* Co3B2 [#127], (301) surface plane: ML-DFT-r2SCAN WF 4.94 eV
* Hf5SiGeTe [#25], (012) surface plane: ML-r2SCAN+rVV10 WF 3.83 eV